Surrogate-model predictions for real and hypothetical materials (not first-principles results)

amorphous H51Si18C14N17 at 2.166 g/cm³ | ML-r²SCAN+rVV10 (remark: a learned potential made the glass) | formation energy -0.4 eV/atom
amorphous Ge0.38Te0.36As0.16S0.1 | ML-r²SCAN+rVV10 (remark: a learned potential made the glass) | formation energy 0.0 eV/atom
amorphous Ga0.54Ti0.46O1.73 | ML-r²SCAN+rVV10 (remark: a learned potential made the glass) | formation energy -2.7 eV/atom
amorphous Sn0.64Al0.24P0.12O1.94 | ML-r²SCAN+rVV10 (remark: a learned potential made the glass) | formation energy -2.1 eV/atom
amorphous Ti0.71Ge0.19Zr0.1 | ML-r2SCAN (remark: a learned potential made the glass) | formation energy -0.2 eV/atom
amorphous Ti0.46Si0.37B0.17O1.92 | ML-r²SCAN+rVV10 (remark: a learned potential made the glass) | formation energy -3.0 eV/atom
amorphous Si0.5B0.27In0.23O1.75 | ML-r²SCAN+rVV10 (remark: a learned potential made the glass) | formation energy -2.6 eV/atom
amorphous La57Al43 oxide | ML-r²SCAN+rVV10 (remark: a learned potential made the glass) | formation energy -3.5 eV/atom
amorphous Ge37Mn34Si29 oxynitride with 32% N | ML-r²SCAN+rVV10 (remark: a learned potential made the glass) | formation energy -1.8 eV/atom
amorphous Sn0.48W0.36Ge0.16O2.36 | ML-r²SCAN+rVV10 (remark: a learned potential made the glass) | formation energy -1.9 eV/atom
amorphous C0.69Ta0.18H0.13 (2.137 g/cc) | ML-r²SCAN+rVV10 (remark: a learned potential made the glass) | formation energy 0.2 eV/atom
amorphous Si0.59Ge0.23Zn0.09Sn0.09O1.91 | ML-r²SCAN+rVV10 (remark: a learned potential made the glass) | formation energy -2.4 eV/atom
amorphous Te0.46Se0.33Ge0.21 | ML-r²SCAN+rVV10 (remark: a learned potential made the glass) | formation energy 0.0 eV/atom
amorphous Zn0.7Hf0.18Ga0.12O1.24 | ML-r²SCAN+rVV10 (remark: a learned potential made the glass) | formation energy -2.1 eV/atom
amorphous Ta0.46Ti0.35Ba0.19O2.04 | ML-r²SCAN+rVV10 (remark: a learned potential made the glass) | formation energy -3.2 eV/atom
amorphous Fe0.43P0.38Ta0.1Ga0.09 | ML-r2SCAN (remark: a learned potential made the glass) | formation energy -0.2 eV/atom